| Formula | Functional | Remark | Metal gate effective work function [eV] |
|---|---|---|---|
| CdTi on amorphous HfO2 | ML-r2SCAN | a learned potential made the glass; this method failed a lab check | 3.6 |
| largely disordered RuSc on amorphous ZrO2 | ML-r2SCAN | a learned potential made the glass; this method failed a lab check | 3.6 |
| Ir3Zr/a-Al2O3, with 4.5 interfacial O atoms per nm² | ML-r2SCAN | a learned potential made the glass; this method failed a lab check | 4.9 |
| crystalline MoNi on amorphous ZrO2 | ML-r2SCAN | a learned potential made the glass; this method failed a lab check | 4.1 |
| Al3Hf/a-HfO2, with 2 interfacial O atoms per nm² | ML-r2SCAN | a learned potential made the glass; this method failed a lab check | 3.6 |
| Zn3Ta on amorphous HfO2 | ML-r2SCAN | a learned potential made the glass; this method failed a lab check | 3.8 |
| crystalline W3AlN4/a-HfO2, with 7 interfacial O atoms per nm² | ML-r2SCAN | a learned potential made the glass; this method failed a lab check | 4.8 |
| W3Re/a-SiO2 | ML-r2SCAN | a learned potential made the glass; this method failed a lab check | 4.2 |
| Bi3Os/a-ZrO2 | ML-r2SCAN | a learned potential made the glass; this method failed a lab check | 4.3 |
| Cu3Ni/a-SiO2 | ML-r2SCAN | a learned potential made the glass; this method failed a lab check | 4.2 |
| RhSb on amorphous HfO2 with 7 O/nm² between them | ML-r2SCAN | a learned potential made the glass; this method failed a lab check | 5.6 |
| PdZn/a-Al2O3 | ML-r2SCAN | a learned potential made the glass; this method failed a lab check | 4.2 |